These calculated values have been blurred a little, so none is exact.

Method: approximate hybrid DFT (HSE06); property: metastable double donor level (+2/+1) above Ev; structure: bismuth at a substitutional site next to phosphorus at a substitutional site in diamond-cubic Ge (Fd3̄m); value: 0.37 eV.
As for a carbon-on-oxygen substitution next to hydrogen at an interstitial site in β-Ga₂O₃ (C2/m), the metastable triple donor level (+3/+2) above Ev with approximate hybrid DFT (HSE06) comes out at 2.7 eV.
If you need the metastable transition level (-3/-4) above Ev for a calcium-on-hafnium substitution next to a magnesium-on-hafnium substitution in m-HfO₂ (remark: Ca_Hf–Mg_Hf(-4) may not be converged), approximate hybrid DFT (HSE06) gives 1.57 eV.
Here the metastable triple donor level (+3/+2) above Ev for C on O's site next to interstitial H in monoclinic HfO2 (P21/c) is given by approximate DFT (r2SCAN) as 2.30 eV.
The entry for a carbon-on-oxygen substitution next to a magnesium-on-zirconium substitution in baddeleyite (ZrO₂) records the approximate hybrid DFT (HSE06) metastable triple acceptor level (-2/-3) above Ev as about 4.38 eV.
The predicted metastable triple acceptor level (-2/-3) above Ev for a hafnium vacancy defect in HfZrO₄ (Pc, long-range-ordered alloy) (remark: v_Hf can rearrange into a lower defect), using approximate DFT (r2SCAN), is 0.95 eV.
